Estimates for ideal, clean interfaces

According to ML-r2SCAN+rVV10, the La₁₀Si₈O₃(101̄0)/TaRu(110) interface has an interfacial work of separation of 3.1 J/m².

According to ML-r2SCAN+rVV10, Cmcm Zr3AlN(010) on I41/amd Mo2N(101) has an interfacial work of separation of 4.7 J/m².

At the ML-r2SCAN+rVV10 level, the Pd₁₃Te₃(111)/Sc₂C(0001) interface shows an interfacial work of separation of 3.7 J/m².

At the ML-r2SCAN+rVV10 level, the V₃Si(100)/NbAu₂(101̄1) interface shows an interfacial work of separation of 3.9 J/m².

At the ML-r2SCAN+rVV10 level, the Ce(111)/ZnO(101̄0) (wurtzite type) interface (remark: this method failed a lab check: a work of adhesion's change between two substrates) shows an interfacial work of separation of 2 J/m².

At the ML-r2SCAN+rVV10 level, the PrPt₂(100)/LiF(100) interface (remark: this method failed a lab check: work of separation) shows an interfacial work of separation of 0.6 J/m².

At the ML-r2SCAN+rVV10 level, the Co₂MnSi(111)/TaAs₂(201̄) interface shows an interfacial work of separation of 3.1 J/m².

At the ML-r2SCAN+rVV10 level, the TaS₃(102̄)/Rh₂P(111) interface shows an interfacial work of separation of 1.1 J/m².

According to ML-r2SCAN+rVV10, the HfSiO₄(101)/NaN₃(011̄2) interface has an interfacial work of separation of 1.2 J/m².

According to ML-r2SCAN+rVV10, the TmIn₃(100)/TiN(100) interface has an interfacial work of separation of 1.4 J/m².

According to ML-r2SCAN+rVV10, P63/mmc NbSe2(0001) on P213 CoSi(100) has an interfacial work of separation of 1.4 J/m².

At the ML-r2SCAN+rVV10 level, the BeS(100)/OsSi(110) interface shows an interfacial work of separation of 1.5 J/m².

According to ML-r2SCAN+rVV10, the Pd₃Te₂(010)/RbSmS₂(101̄1) interface (remark: this method failed a lab check: work of separation) has an interfacial work of separation of 0.7 J/m².

At the ML-r2SCAN+rVV10 level, the Nb₅Te₄(110)/Au(110) interface shows an interfacial work of separation of 1.3 J/m².

At the ML-r2SCAN+rVV10 level, the HfSi(110)/AlSb(110) interface (remark: this method failed a lab check: work of separation) shows an interfacial work of separation of 1.4 J/m².

According to ML-r2SCAN+rVV10, the In(110)/AlInAs₂(112) [zincblende (110)] interface (remark: this method failed a lab check: work of separation) has an interfacial work of separation of 0.8 J/m².

According to ML-r2SCAN+rVV10, the V(110)/FeSi(100) interface (remark: this method failed a lab check: work of separation) has an interfacial work of separation of 5.4 J/m².

According to ML-r2SCAN+rVV10, the body-centered cubic W(111)/Ti₃SiC₂(0001) interface has an interfacial work of separation of 4.5 J/m².

At the ML-r2SCAN+rVV10 level, the AlP(100)/Bi₂In₄S₉(001) interface shows an interfacial work of separation of 1.1 J/m².

At the ML-r2SCAN+rVV10 level, the Pd(111)/monoclinic MoO₂(010) interface shows an interfacial work of separation of 1.8 J/m².

At the ML-r2SCAN+rVV10 level, Pnma CuSbS2(001) on P63mc CdSe(10-10) shows an interfacial work of separation of 0.4 J/m².

At the ML-r2SCAN+rVV10 level, the Pt₂Si(112)/hexagonal YSi₂(101̄1) interface shows an interfacial work of separation of 2.7 J/m².

At the ML-r2SCAN+rVV10 level, the NdCd(110)/Ge₂ON₂(110) interface (remark: this method failed a lab check: work of separation) shows an interfacial work of separation of 2.5 J/m².

According to ML-r2SCAN+rVV10, the Cu₁₅Si₄(100)/Na(100) interface has an interfacial work of separation of 1.4 J/m².